Surrogate-model predictions

We ran ML-r2SCAN+rVV10 on NbGa₃(112) covered by Ti₃AlN(100) and found that its interfacial work of separation is 2.82 J/m².
When P63/mmc Zr(10-11) on P21/c MoO2(100) is calculated with ML-r2SCAN+rVV10, the interfacial work of separation is 3.48 J/m².
We ran ML-r2SCAN+rVV10 on TbTe(100) covered by Ag₂F(011̄1) and found that its interfacial work of separation is 1.74 J/m².
We ran ML-r2SCAN+rVV10 on monoclinic Ga₂O₃(100) covered by RuAl(110) (remark: this method failed a lab check: work of separation) and found that its interfacial work of separation is 1.15 J/m².
We ran ML-r2SCAN+rVV10 on Cmcm YGe(111) on P4/mmm CuAu(101) and found that its interfacial work of separation is 2.19 J/m².
We ran ML-r2SCAN+rVV10 on Pm-3m HoHg(110) on Immm CsS(011) (remark: this method failed a lab check: work of separation) and found that its interfacial work of separation is 1.17 J/m².
When rhombohedral Al₂O₃(0001) covered by HoRh(111) is calculated with ML-r2SCAN+rVV10 (remark: this method failed a lab check: work of separation), the interfacial work of separation is 3.09 J/m².
We ran ML-r2SCAN+rVV10 on Pd(111) covered by Mo₅Ge₃(110) and found that its interfacial work of separation is 4.39 J/m².
When DyNiSb(100) covered by Cu(100) is calculated with ML-r2SCAN+rVV10 (remark: this method failed a lab check: work of separation), the interfacial work of separation is 2.4 J/m².
When ZrAl₃(001) covered by ZrPtGe(100) is calculated with ML-r2SCAN+rVV10, the interfacial work of separation is 3.58 J/m².
We ran ML-r2SCAN+rVV10 on Ni₂Ge(001) covered by W₅Si₃(100) and found that its interfacial work of separation is 3.62 J/m².
When NiSi₂(111) covered by Zr(101̄1) is calculated with ML-r2SCAN+rVV10, the interfacial work of separation is 3.76 J/m².
We ran ML-r2SCAN+rVV10 on Sb₂Te₂Se(0001) covered by Bi₂Se₃(0001) and found that its interfacial work of separation is 0.32 J/m².
We ran ML-r2SCAN+rVV10 on LaYO₃(001) covered by SiSe₂(010) and found that its interfacial work of separation is 0.4 J/m².
When Fm-3m NiSi2(111) on Pnma Pt3Ge2(100) is calculated with ML-r2SCAN+rVV10, the interfacial work of separation is 3.17 J/m².
When PdGa(110) covered by SrTl(100) is calculated with ML-r2SCAN+rVV10, the interfacial work of separation is 2.16 J/m².
We ran ML-r2SCAN+rVV10 on Ba₂ZnBi₂(110) covered by Li₂S(111) and found that its interfacial work of separation is 0.45 J/m².
We ran ML-r2SCAN+rVV10 on Rb₂S(110) covered by LaRh₂(110) (remark: this method failed a lab check: work of separation) and found that its interfacial work of separation is 1.09 J/m².
When Im-3m Fe(110) on R-3m Ba3Nb2O8(0001) is calculated with ML-r2SCAN+rVV10 (remark: this method failed a lab check: work of separation), the interfacial work of separation is 0.42 J/m².
When SiO₂(001) [P4₁2₁2] covered by Zr₃Ge(100) is calculated with ML-r2SCAN+rVV10 (remark: this method failed a lab check: work of separation), the interfacial work of separation is 2.66 J/m².
We ran ML-r2SCAN+rVV10 on P63mc MoN(10-10) on F-43m CdS(110) (remark: this method failed a lab check: work of separation) and found that its interfacial work of separation is 1.11 J/m².
When MgWO₄(010) covered by Fe(110) is calculated with ML-r2SCAN+rVV10 (remark: this method failed a lab check: work of separation), the interfacial work of separation is 1.03 J/m².
We ran ML-r2SCAN+rVV10 on Ta₄N₅(001) covered by Ti₅Si₄(101) and found that its interfacial work of separation is 2.69 J/m².
We ran ML-r2SCAN+rVV10 on AlB₂(101̄1) covered by Lu(0001) and found that its interfacial work of separation is 3.32 J/m².